Rough figures, taken from calculations and perturbed at random.

[approximate DFT-r2SCAN] The migration barrier in the (0 0 1) plane for vacancy-mediated Se diffusion on the S sublattice in bulk 2H-tungsten disulfide (P6$_3$/mmc, net charge 0) (remark: At the highest saddle the closed shell isn't the lowest electronic state; If the spin changes on the way, to 2 unpaired electrons, the barrier in r2SCAN could be as low as 3.18 eV; If the spin changes on the way, to 2 unpaired electrons, the barrier in HSE06 could be as low as 3.23 eV) is 3.2 eV.
[approximate DFT-r2SCAN] The migration barrier in all three dimensions for Mo hopping between interstitial positions in diamond-cubic germanium (Fd$\bar{3}$m, singly positive, unpaired electrons: 1) (remark: The search reached its limit of time before it had tried every likely hop, so a lower path is likelier than usual; The program warned of excitonic_instability at the lowest form or on the highest hop, so an electronic state may not be the lowest; If the spin changes on the way, to 3 unpaired electrons, the barrier in r2SCAN could be as low as 0.68 eV; If the spin changes on the way, to 5 unpaired electrons, the barrier in r2SCAN in the smaller cell could be as low as 0.83 eV) is 0.79 eV.
For the migration barrier in all three dimensions of N hopping between interstitial positions in corundum alumina (R$\bar{3}$c, triply negative), approximate DFT-r2SCAN yields about 1.7 eV.
Entry for vacancy-mediated F diffusion on the N sublattice in orthorhombic disilicon dinitride oxide (Cmc2$_1$, triply positive) (remark: r2SCAN's barrier changed by -0.31 eV from the smaller supercell to the larger, so it may not be converged in the cell's size; The guest and the vacancy have formal charges of one sign, so they may repel, and be kept together only by the definition; At the highest saddle the closed shell isn't the lowest electronic state): approximate DFT-r2SCAN migration barrier along [0 1 0] = about 4.3 eV.
What does approximate DFT-HSE06 give for the migration barrier along [0 0 1] of Ar hopping between interstitial positions in ordered ferroelectric HZO (Pc, net charge 0) (remark: r2SCAN's barrier changed by -0.35 eV from the smaller supercell to the larger, so it may not be converged in the cell's size)? 1.4 eV.
The approximate DFT-HSE06 value of the migration barrier in all three dimensions for Fe migration by the interstitial mechanism in MgO (Fm-3m, rock-salt, charge 0, unpaired electrons: 2) is 0.1 eV.
The approximate DFT-r2SCAN prediction for the migration barrier along [0 0 1] of In migration by the interstitial mechanism in SnO2 (P42/mnm, rutile, charge +3) is about 0.6 eV.
Density functional theory with approximate DFT-r2SCAN puts the migration barrier in all three dimensions for Be hopping between interstitial positions in rock-salt magnesium oxide (Fm$\bar{3}$m, doubly positive) at about 2.3 eV.
System: As hopping between interstitial positions in rhombohedral lanthanum aluminate (R$\bar{3}$c, singly negative) (remark: r2SCAN's barrier changed by -0.35 eV from the smaller supercell to the larger, so it may not be converged in the cell's size); functional: approximate DFT-HSE06; migration barrier in all three dimensions: about 0.6 eV.
For reference, the approximate DFT-HSE06 migration barrier in the (0 0 1) plane for Ge hopping between interstitial positions in wurtzite zinc oxide (P6$_3$mc, doubly positive) (remark: In r2SCAN a form with the displaced host atom further from the guest, or the host further rearranged, lies up to 0.3 eV below the lowest compact form) is 0.60 eV.
In the case of Cl hopping between interstitial positions in zinc-blende ZnTe (F$\bar{4}$3m, singly negative), the migration barrier in all three dimensions from approximate DFT-r2SCAN is about 0.77 eV.
Question: For Ti hopping between interstitial positions in bulk 2H-tungsten disulfide (P6$_3$/mmc, singly positive, unpaired electrons: 3), what is the migration barrier in the (0 0 1) plane in approximate DFT-r2SCAN? Answer: 1.0 eV.
Approximate DFT-HSE06 predicts the migration barrier along [0 0 1] for Fe hopping between interstitial positions in α-quartz germanium dioxide (P3$_1$21, doubly positive, unpaired electrons: 4) to be 0.16 eV.
This section concerns Ag hopping between interstitial positions in wurtzite aluminum nitride (P6$_3$mc, singly positive), whose migration barrier in the (0 0 1) plane in approximate DFT-HSE06 is 0.46 eV.
